Surrogate-model predictions for known or invented materials (not first-principles results):

Calculations on Li7Ta2In2Cu7Te3Se3 in Cmcm with ML-r2SCAN meta-GGA yield a plasma energy of 1.48 eV.
Calculations on ZnSc8Fe2 in C2/m, monoclinic with ML-r2SCAN meta-GGA yield a plasma energy of 1.41 eV.
With ML-r2SCAN meta-GGA, we obtain for Pd2Ni3Cu5Zn10 in P4mm, tetragonal a plasma energy of 6.67 eV.
Calculations on CoInGa2 in Cmcm with ML-r2SCAN meta-GGA yield a plasma energy of 3.73 eV.
Calculations on AgRh2Zr2 in P4/mbm, tetragonal with ML-r2SCAN meta-GGA yield a plasma energy of 3.75 eV.
Calculations on Ga5Ca3 in I4/m, tetragonal with ML-r2SCAN meta-GGA yield a plasma energy of 2.95 eV.
Calculations on Mn5Ti4 in I4/mmm with ML-r2SCAN meta-GGA yield a plasma energy of 3.11 eV.
With ML-r2SCAN meta-GGA, we obtain for GaHf4Si in P4/mcc, tetragonal a plasma energy of 3.62 eV.
With ML-r2SCAN meta-GGA, we obtain for Pd4Ga3Al3Th10 in P-1, triclinic a plasma energy of 1.89 eV.
Calculations on Sn5LaAs4 in I4/mmm, tetragonal with ML-r2SCAN meta-GGA yield a plasma energy of 5.16 eV.
With ML-r2SCAN meta-GGA, we obtain for ZnCuPdNi in F-43m, cubic a plasma energy of 5.46 eV.
With ML-r2SCAN meta-GGA, we obtain for In2CrTi3TeN in I-4m2, tetragonal a plasma energy of 2.21 eV.
With ML-r2SCAN meta-GGA, we obtain for In2Si6Ni9Sn4 in P-6m2, hexagonal a plasma energy of 4.69 eV.
With ML-r2SCAN meta-GGA, we obtain for RhZnScMg11 in P3m1, trigonal a plasma energy of 4.12 eV.
With ML-r2SCAN meta-GGA, we obtain for Np3Eu6Ca3Sr3O20 in Pc, monoclinic a plasma energy of 0.27 eV.
With ML-r2SCAN meta-GGA, we obtain for AuPtMg in P-4m2, tetragonal a plasma energy of 6.28 eV.